| formula | functional | remark | work of separation [J/m²] |
|---|---|---|---|
| I4/mmm OsAl2(001) on F-43m CdS(100) | ML-r2SCAN+rVV10 | this method failed a lab check | 1.8 |
| rutile RuO2(101) on a TaRuP(100) (F-43m) substrate | ML-r2SCAN+rVV10 | this method failed a lab check | 3.5 |
| orthorhombic Co2Si(100) on a cubic GaP(110) substrate | ML-r2SCAN+rVV10 | this method failed a lab check | 3.3 |
| I4/mmm In(101) on Pnma LaYO3(100) | ML-r2SCAN+rVV10 | this method failed a lab check | 0.8 |
| R-3m RbLaO2(10-14) on Imma MgB7(011) | ML-r2SCAN+rVV10 | this method failed a lab check | 1.4 |
| zinc-blende BeTe(110) on a rhombohedral BaTiF6(10-10) substrate | ML-r2SCAN+rVV10 | this method failed a lab check | 0.4 |
| tetragonal Ta2Ni(101) on a monoclinic Sc2Si2O7(110) substrate | ML-r2SCAN+rVV10 | this method failed a lab check | 1.8 |
| fcc Pt(100) on a rock-salt ThP(100) substrate, coincidence cell 2 | ML-r2SCAN+rVV10 | this method failed a lab check | 4.0 |
| TiO2(110) (P42/mnm) on an orthorhombic ZrTe5(010) substrate | ML-r2SCAN+rVV10 | this method failed a lab check | 0.2 |
| rhombohedral InF3(01-12) on a rhombohedral GaF3(10-11) substrate | ML-r2SCAN+rVV10 | this method failed a lab check | 1.7 |
| chalcopyrite AgGaTe2(101) on an orthorhombic BaCl2(001) substrate | ML-r2SCAN+rVV10 | this method failed a lab check | 0.3 |
| Pnma TiSi(001) on I41/amd CaCrO4(100) | ML-r2SCAN+rVV10 | this method failed a lab check | 1.7 |
| monoclinic Co2Al9(101) on a PbTe3(001) (P-421m) substrate | ML-r2SCAN+rVV10 | this method failed a lab check | 1.6 |
| F-43m VFeSb(110) on P4mm BaTiO3(210) | ML-r2SCAN+rVV10 | this method failed a lab check | 1.7 |
| P63/mmc K3Bi(10-10) on R-3c FeBO3(0001) | ML-r2SCAN+rVV10 | this method failed a lab check | 1.1 |
| R3m Sb2TeSe2(0001) on P63mc CdBr2(0001) [4H polytype], fit 2 | ML-r2SCAN+rVV10 | this method failed a lab check | 0.2 |
| hexagonal VB2(10-11) on a Td-WTe2(001) substrate | ML-r2SCAN+rVV10 | this method failed a lab check | 0.6 |
| trigonal Ta2C(0001) on a rock-salt CdO(100) substrate, coincidence cell 2 | ML-r2SCAN+rVV10 | this method failed a lab check | 3.5 |
| Pm-3m HfRu(110) on Fd-3m Bi2Ru2O7(100) | ML-r2SCAN+rVV10 | this method failed a lab check | 3.9 |
| fcc Pb(110) on a Cu2CdAlS4(010) (Pmn21) substrate | ML-r2SCAN+rVV10 | this method failed a lab check | 0.7 |
| tetragonal MnPd(110) on an orthorhombic Te2SO7(010) substrate | ML-r2SCAN+rVV10 | this method failed a lab check | 0.5 |
| rock-salt LaBi(100) on a monoclinic SrNb2O6(010) substrate | ML-r2SCAN+rVV10 | this method failed a lab check | 0.8 |
| rhombohedral Ti5Al2C3(0001) on a cubic CsPbBr3(100) substrate, coincidence cell 2 | ML-r2SCAN+rVV10 | this method failed a lab check | 2.3 |
| P63/mcm Ta5N6(0001) on Immm Ti3B4(001) | ML-r2SCAN+rVV10 | this method failed a lab check | 3.3 |
| Pbca HfO2(010) on Pm-3m TbMg(110) | ML-r2SCAN+rVV10 | this method failed a lab check | 2.8 |
| bcc Na(110) on a tetragonal Zr5Te4(100) substrate, coincidence cell 2 | ML-r2SCAN+rVV10 | this method failed a lab check | 0.6 |
| cubic Fe(100) on a trigonal Sm2O2S(01-11) substrate | ML-r2SCAN+rVV10 | this method failed a lab check | 1.3 |
| Fm-3m CaF2(111) on P63mc CdSe(0001)A | ML-r2SCAN+rVV10 | this method failed a lab check | 0.3 |
| R-3c IrF3(01-12) on Immm RbO(011) | ML-r2SCAN+rVV10 | this method failed a lab check | 1.0 |
| tetragonal SnO2(100) on a tetragonal Ba3In2O6(001) substrate | ML-r2SCAN+rVV10 | this method failed a lab check | 0.9 |
| Pnma PtSi(100) on Fm-3m Th(111) | ML-r2SCAN+rVV10 | this method failed a lab check | 3.6 |
| rhombohedral As(0001) on an orthorhombic Sc2S3(001) substrate | ML-r2SCAN+rVV10 | this method failed a lab check | 0.4 |